# Surrogate-model predictions for known or invented materials (not simulated directly)

When Ce3TaVSi2Ge2 (I-43m) is calculated with ML-PBEsol, the phonon-limited resistivity at 300 K is 178 μΩ cm.
We ran ML-PBEsol + spin-orbit coupling on ScIrZn3 (I4mm) and found that its phonon-limited resistivity at 300 K is 25.8 μΩ cm.
We ran ML-r2SCAN on ScV2Zn4Fe2Pd5 (I-4m2) and found that its phonon-limited resistivity at 300 K is 42.7 μΩ cm.
We ran ML-r2SCAN on NiPd3 (P6_3/mmc) and found that its phonon-limited resistivity at 300 K is 9.1 μΩ cm.